Machine-learning estimates, not calculations

When C on La's site next to interstitial Mn in hexagonal La2O3 (P-3m1) is calculated with ML-HSE06, the complex binding energy (C_{La}^{+1} + Mn_{i}^{+4} -> (C_{La}-Mn_{i})^{+5}, energy cost of separating the pair) is 1.32 eV.